Estimates from a network trained on simulations for possibly hypothetical materials (not first-principles results)

We ran ML-r²SCAN+rVV10 on amorphous Ge14Te56S30 (remark: a learned potential made the glass) and found that its energy of formation ΔEf is -0.02 eV per atom.

We ran ML-r²SCAN+rVV10 on a Pt3Sn (111) coating on YF3 (010) (remark: this method failed a lab check) and found that its interfacial work of separation is 0.40 J/m^2.

We ran ML-r2SCAN meta-GGA on (Ho,Hg)Ox-inserted amorphous SiO2/HfO2 (inserted cations: 75% Ho, 25% Hg) (remark: a learned potential made the glass; this method failed a lab check; the HfO2 is largely crystalline) and found that its change in threshold voltage is -0.631 V.

When amorphous Ca54Zr32Co14 is calculated with ML-r2SCAN meta-GGA (remark: a learned potential made the glass), the energy of formation ΔEf is 0.16 eV per atom.

We ran ML-r2SCAN meta-GGA on amorphous Zn47In35Sn18 oxide (remark: a learned potential made the glass) and found that its ε(0) is 15.0.

We ran ML-r2SCAN meta-GGA on the (100) PdGa3Sn surface (P21/m, #11) and found that its DFT-r2SCAN CO adsorption energy is -0.32 eV.

We ran ML-r2SCAN meta-GGA on Ca2AgAu4Al3 (P-4m2, #115) and found that its Drude plasma energy ħΩ_p is 5.28 eV.

When a NiAl (110) coating on Ti2N (110) is calculated with ML-r²SCAN+rVV10 (remark: this method failed a lab check), the interfacial work of separation is 3.00 J/m^2.

We ran ML-r²SCAN+U on La2Cu2Ni3AgO11 (C2/m, #12) and found that its shear modulus μ is 63 GPa.

We ran ML-r2SCAN meta-GGA on Ag and Hg on each other's sites in Ag2HgGeS4 (P42, #77) (charge: 0) and found that its close anti-site pair energy is 0.17 eV.

We ran ML-r2SCAN meta-GGA on a Ti/a-SiO2 gate stack (remark: a learned potential made the glass) and found that its rigid work of separation is 3.48 J/m^2.

We ran ML-r²SCAN+rVV10 on a Cd (0001) coating on HfC (001) (remark: this method failed a lab check) and found that its interfacial work of separation is 1.33 J/m^2.